Estimated by a model fitted to DFT

{"compound": "P42/mnm TaO2(100) on F-43m AlSb(111)B", "method": "ML-estimated r²SCAN+rVV10", "remark": "this method failed a lab check: work of separation", "work of separation [J/m²]": 0.73}